Estimated by a model fitted to DFT

crystal; symmetry; case; functional; E_bind for (P_Ge-C_i)¹⁻ formed from P_Ge¹⁺ + C_i²⁻ (positive = bound) [eV]
zinc-blende SiGe; F-43m; P on Ge's site next to interstitial C, an ordered alloy; ML-estimated DFT-HSE06; 1.4